A fitted model's guesses for real and hypothetical materials (not first-principles results)

Crystal & Symmetry & System & Method & Remark & Result \\
\hline
1L-MoSSe (Se side down) contacted by Al (110) & - & - & ML-r²SCAN+rVV10 with HSE06 band edges & this method failed a lab check & φ_Bn 0.59 eV \\
Zn dissolved in Co at 700 K & - & - & ML-DFT-r2SCAN & - & intergranular segregation free energy -0.15 eV \\
BiCu₂CrSeO₈ & P2₁, No. 4 & - & ML-r²SCAN+U & - & shear modulus G 61 GPa \\
In₂Ca₃B₄P₆ & P1̄, No. 2 & (032) surface plane, from the bulk band edges & ML-DFT-HSE06 & - & E_vac − E_VBM 4.02 eV \\
BiCd2O2(AsO4) & Cmc21 & - & ML-DFT-r2SCAN & - & predicted bandgap energy 2.82 eV \\
Ba₂₄Zr₂Ni₁₂Ge₄Ru₅ & R3̄m, No. 166 & - & ML-DFT-r2SCAN & - & predicted bandgap energy 0.00 eV \\
GeWO₄ & Fdd2, No. 43 & - & ML-DFT-HSE06 & - & ion-clamped dielectric constant 5.67 \\
CrTiMgC₂SO₁₁ & Pm, No. 6 & - & ML-r²SCAN+U & - & effective mass of electrons 8.6 mₑ \\
AuRhAg₂S₄ & P3̄m1, No. 164 & - & ML-DFT-HSE06 & - & formation energy from the elements -0.34 eV per atom \\
IrSr₂NaO₆ & P2₁/c, No. 14 & - & ML-DFT-r2SCAN & - & shear modulus G 41.6 GPa \\
mercuric chloride (HgCl₂) & P3̄m1, No. 164 & temperature: 300 & ML-r²SCAN+rVV10 & - & isotopically pure average lattice thermal conductivity at 300 K (r2SCAN, BTE) 1.11 W/(m·K) \\
Pb₂K₂Ge₂O₇ & P3̄m1, No. 164 & - & ML-DFT-r2SCAN & - & electronic contribution to the dielectric constant from r2SCAN 3.50 \\
Mg & I4/mmm & dilute Mn solute & ML-DFT-r2SCAN & - & solution energy relative to the elemental solute 0.38 eV \\
Sn₂CdBeAs₄ & I4̄, No. 82 & O atom occupying an As lattice site & ML-DD-RSH-CAM & further charges may be stable & E(0/-) - E_VBM 0.26 eV \\
amorphous Ta50Zr28W22 oxide & - & - & ML-r²SCAN+rVV10 & a learned potential made the glass & ΔE_form -2.97 eV per atom \\
SbSiTe₄ & C2/m, No. 12 & (112̄) surface plane & ML-r²SCAN+rVV10 & - & E_vac − E_F 4.87 eV \\
non-crystalline W₉S₄₂Se₄₉ & - & - & ML-r²SCAN+rVV10 & a learned potential made the glass & ρ 3.66 g cm⁻³ \\
Hf2Mg2ZnGa & I4/mmm & (001) surface & ML-RPBE & - & RPBE-calculated hydrogen adsorption energy ΔE_H* -0.11 eV \\
Ba₁₃Ra₃O₁₆ & Im3̄m, No. 229 & - & ML-G0W0 with spin-orbit coupling & - & predicted bandgap energy 3.58 eV \\
film of Sr on BAs (001) & - & - & ML-DFT-r2SCAN & - & interfacial energy γ -1.97 J/m2 \\
SnTaS4 & C2/m & - & ML-r²SCAN+rVV10 & - & B_0 38.9 GPa \\
Sc₂Se₂S & Fddd, No. 70 & (012) surface plane & ML-r²SCAN+rVV10 & - & E_surf 0.65 J/m2 \\
IrSbTe₄ & P3̄m1, No. 164 & (0001) surface plane & ML-r²SCAN+rVV10 & - & E_surf 0.21 J/m2 \\
amorphous Al60Fe25Si15 oxide & - & - & ML-r²SCAN+rVV10 & a learned potential made the glass & ρ 3.45 g cm⁻³ \\